Surrogate-model predictions

Task: estimate the ML-predicted HSE06 result for the B_Hf substitutional defect and F on the O sublattice on neighbouring sites in polar orthorhombic HfO2.
Answer: binding energy of the complex formed via B_Hf(-2) + F_O(-1) → B_Hf–F_O(-3) 1.2 eV